formula	space group	method	net magnetization [μB per atom]
silver chromate	Fddd	ML-DFT-r2SCAN	0.000